Within ML-DFT (r2SCAN), Mg15MnS16 (C2/m) (at 300 kelvin) is found to have an isotopically pure lattice thermal conductivity of 7.5 W/(m K).
Within ML-r²SCAN+rVV10, TiGe2NbO6 (P1) is found to have a mean lattice thermal conductivity with one isotope of each element at 300 K by the Boltzmann equation in r2SCAN of 3.6 W/(m K).
AcOBr (actinium oxybromide) (P21/c) (at 300 kelvin) was studied in ML-DFT (r2SCAN), where its isotopically pure lattice thermal conductivity equals 2.60 W/(m K).
SmSeI (R-3m) (at 300 kelvin) was studied in ML-r²SCAN+rVV10, where its isotopically pure lattice thermal conductivity equals 2.23 W/(m K).
Ba7SrN4F4 (R3c) (at 300 kelvin) was studied in ML-DFT (r2SCAN), where its isotopically pure lattice thermal conductivity equals 1.14 W/(m K).
Within ML-DFT (r2SCAN), MgB2C2 (Pnnm) is found to have a mean lattice thermal conductivity with one isotope of each element at 300 K by the Boltzmann equation in r2SCAN of 52 W/(m K).
Cs2Ba4AlFeO8 (C2/m) was studied in ML-DFT (r2SCAN), where its mean lattice thermal conductivity with one isotope of each element at 300 K by the Boltzmann equation in r2SCAN equals 1.30 W/(m K).
Within ML-DFT (r2SCAN), MgNb2O4 (P-3m1) (at 300 kelvin) is found to have an isotopically pure lattice thermal conductivity of 26.7 W/(m K).
Within ML-r²SCAN+U, Sr2FeO2Br2 (I4/mmm) (at 300 K) is found to have an isotopically pure lattice thermal conductivity of 3.16 W/(m K).
Within ML-DFT (r2SCAN), BiAsSe3 (R3m) (temperature: 300) is found to have a mean lattice thermal conductivity with one isotope of each element at 300 K by the Boltzmann equation in r2SCAN of 1.03 W/(m K).
CuMnGaS3 (I-42d) was studied in ML-DFT (r2SCAN), where its mean lattice thermal conductivity with one isotope of each element at 300 K by the Boltzmann equation in r2SCAN equals 8.2 W/(m K).
Within ML-r²SCAN+U, Ag2Cu3O4 (C2/m) (at 300 kelvin) is found to have an isotopically pure lattice thermal conductivity of 6.8 W/(m K).